Values estimated by a neural network for possibly hypothetical materials (not first-principles results):

Q: What does ML-DFT-r2SCAN give for the (001) surface of AcAgSb2 [P4/nmm]?
A: The mean in-plane tensile surface stress is -0.07 N/m.

Q: What does ML-r2SCAN+rVV10 give for cubic Yb (100) covered by CsCl-type VTc (111)?
A: The contact potential difference Φ(VTc) − Φ(Yb) is 1.54 eV.

Q: What does ML-DFT-r2SCAN give for monoclinic Mg5 Zr7 [Cm]?
A: The reflectance at 633 nm is 60.7 %.

Q: What does ML-DFT-r2SCAN give for MoPt12Ga3 [P4/mmm]?
A: The magnetic transition temperature (MFA) is 166 K.

Task: estimate the ML-DFT-r2SCAN result for hexagonal Rh1 Sn1 Zr1 [P-62m].
Answer: volume-specific absorption cross-section σ_abs/V of a small sphere in H₂O (400–700 nm) 9.4 μm²/μm³

Q: What does ML-r2SCAN shifted to the HSE06 gap + SOC give for tetragonal Na1 O4 Rb1 U1 [P4/mbm]?
A: The n(0) is 1.86.

Task: estimate the ML-r2SCAN+rVV10 shifted to the HSE06 gap result for triclinic C8H10BVO10 [P-1].
Answer: constringence 21.3

Task: estimate the ML-r2SCAN shifted to the HSE06 gap result for Na2HgO2 [I4/mmm].
Answer: ordinary-ray index of refraction at a wavelength of 589 nm 1.81

Task: estimate the ML-DFT-r2SCAN result for orthorhombic ordered Mg0.75Cd0.25Se [Pmn21].
Answer: highest thickness-shear piezoelectric coupling K² 5.3 %

Task: estimate the ML-DFT-r2SCAN result for monoclinic La2 O5 Te1 [C2/c].
Answer: cell volume per atom 16.5 Å³/atom

Task: estimate the ML-DFT-HSE06 result for tetragonal Nb2 O6 V1 [P42/mnm].
Answer: high-frequency polarizability α∞ 17.1 Å³ per formula unit

Q: What does ML-r2SCAN, of the electrons alone, at long wavelengths give for CsRbTiSe2S [C2/m]?
A: The Δn is 0.438.